## MgPt3Cu6Au3 in F222, (100) surface
ML-r2SCAN results
γ_surf: 1.43 J/m²